Estimates for ideal, clean interfaces

Pbam Ru5Si3(010) on Pm-3m YbHg(100); surrogate r²SCAN+rVV10; W$_{sep}$: 2.91 J/m²
Fm-3m Pd(111)/P-3m1 MgCl$_{2}$(0001) stack; surrogate r²SCAN+rVV10 (remark: this method failed a lab check: work of separation); W$_{sep}$: 0.41 J/m²
Fm-3m NbC(100)/P6$_{3}$/mmc RhTe(10-10) stack; surrogate r²SCAN+rVV10; W$_{sep}$: 0.92 J/m²
P4/mbm Nb$_{3}$Si$_{2}$(100)/P4$_{1}$32 Ta$_{3}$Al$_{2}$C(100) stack; surrogate r²SCAN+rVV10; W$_{sep}$: 5.35 J/m²
Im-3m Fe(110)/Pnma Mg$_{2}$SiO$_{4}$(100) stack; surrogate r²SCAN+rVV10 (remark: this method failed a lab check: work of separation); W$_{sep}$: 0.88 J/m²
I4$_{1}$/amd WB(001)/Fd-3m Pd$_{13}$Te$_{3}$(100) stack; surrogate r²SCAN+rVV10; W$_{sep}$: 3.81 J/m²
Fm-3m ZrN(100) on Fm-3m Rh(111); surrogate r²SCAN+rVV10; W$_{sep}$: 3.59 J/m²
Pbam Ru$_{5}$Si$_{3}$(110)/I4/m Ga$_{2}$Te$_{5}$(101) stack; surrogate r²SCAN+rVV10 (remark: this method failed a lab check: work of separation); W$_{sep}$: 2.2 J/m²
I4/mmm Bi$_{2}$O$_{2}$Te(103)/P2$_{1}$/m In$_{6}$S$_{7}$(100) stack; surrogate r²SCAN+rVV10; W$_{sep}$: 0.59 J/m²
I4/mmm OsAl$_{2}$(001)/R-3m CuInO$_{2}$(01-12) stack; surrogate r²SCAN+rVV10; W$_{sep}$: 2.37 J/m²
F-43m GaAs(111)B/P-3m1 CaCd$_{2}$Sb$_{2}$(0001) stack; surrogate r²SCAN+rVV10; W$_{sep}$: 1.11 J/m²
Pnnm CrB$_{4}$(100)/R-3 MgPdF$_{6}$(01-12) stack; surrogate r²SCAN+rVV10 (remark: this method failed a lab check: work of separation); W$_{sep}$: 4.51 J/m²
P-3m1 ZrTe$_{2}$(0001)/P-3m1 Ge$_{2}$As$_{2}$Te$_{5}$(0001) stack; surrogate r²SCAN+rVV10 (remark: this method failed a lab check: work of separation); W$_{sep}$: 0.34 J/m²
Cmcm Ta$_{3}$N$_{5}$(110)/Fd-3m MgAl$_{2}$O$_{4}$(111) stack; surrogate r²SCAN+rVV10; W$_{sep}$: 2.35 J/m²
Rh(001) on top of CoSi$_{2}$(110); surrogate r²SCAN+rVV10 (remark: this method has passed no lab check, and failed one on pairs that react); W$_{sep}$: 4.71 J/m²
Pm-3m FeNi3(110) on P4/mmm NbIr(101); surrogate r²SCAN+rVV10; W$_{sep}$: 4.89 J/m²